# Estimates from a network trained on simulations for possibly hypothetical materials (not simulated directly)

ML-r2SCAN predicts that PtBr6 (platinum bromide) in R-3 has a predicted band gap of 0.85 eV.

ML-r2SCAN gives intermetallic Sc6MgRh5 in Immm a predicted band gap of 0.00 eV.

ML-r2SCAN predicts that intermetallic BaTiPb in Pnma has a predicted band gap of 0.00 eV.

ML-r2SCAN predicts that InNiZr2N4 (indium nickel zirconium nitride) in R3m has a predicted band gap of 0.00 eV.